Approximate values from a learned model for known or invented materials (not simulated directly):

- Mo(110) on MgO(110) (rock salt structure): ML-r2SCAN+rVV10 (remark: this method failed a lab check) work of separation 2.2 J/m²
- Os(0001) on NaF(001) (rock salt structure): ML-r2SCAN+rVV10 (remark: this method failed a lab check) work of separation 0.4 J/m²